P63/mmc MoS2(0001) on Cmcm AgCuS(110), fit 2 / ML-r2SCAN+rVV10 with HSE06 band edges / valence-band edge of MoS2 above that of AgCuS: -0.75 eV
zinc aluminum telluride (100)/SnSb2Te4(0001) stack / ML-r2SCAN+rVV10 with HSE06 band edges / valence-band edge of ZnAl2Te4 above that of SnSb2Te4: -1.54 eV
P-4m2 AlInP2(100) [zincblende (110)] on P4/nmm PrSF(001) / ML-r2SCAN+rVV10 with HSE06 band edges (remark: 4f levels left out) / valence-band edge of AlInP2 above that of PrSF: 1.51 eV
zinc selenide (110)/iron borate (10-11) stack / ML-r2SCAN+rVV10 with HSE06 band edges / valence-band edge of ZnSe above that of FeBO3: 2.31 eV